Estimated by a model fitted to DFT

NbB2(0001) (P6/mmm) on HfTe5(010) (Cmcm) by ML-predicted r2SCAN+rVV10 -> work of separation W_sep 2.11 J/m2
Ag3PS4(010) (Pmn21) on ZrSe2(0001) (P-3m1) by ML-predicted r2SCAN+rVV10 -> work of separation W_sep 0.28 J/m2
TaP(101) (I41md) on SrY2O4(100) (Pnma) by ML-predicted r2SCAN+rVV10 (remark: this method failed a lab check: work of separation) -> work of separation W_sep 1.4 J/m2
ScB2(0001) (P6/mmm) on Cu2O(111) (Pn-3m) by ML-predicted r2SCAN+rVV10 (remark: this method failed a lab check: work of separation) -> work of separation W_sep 4.9 J/m2
PrPt2(111) (Fd-3m) on TiIr3(111) (Pm-3m) by ML-predicted r2SCAN+rVV10 -> work of separation W_sep 4.04 J/m2
Pd3B(010) (Pnma) on NbIr3(110) (Pm-3m) by ML-predicted r2SCAN+rVV10 -> work of separation W_sep 4.01 J/m2
TbZn(110) (Pm-3m) on TiRu(110) (Pm-3m) by ML-predicted r2SCAN+rVV10 -> work of separation W_sep 3.36 J/m2
Na2O(111) (Fm-3m) on La2O2S(01-11) (P-3m1) by ML-predicted r2SCAN+rVV10 -> work of separation W_sep 0.44 J/m2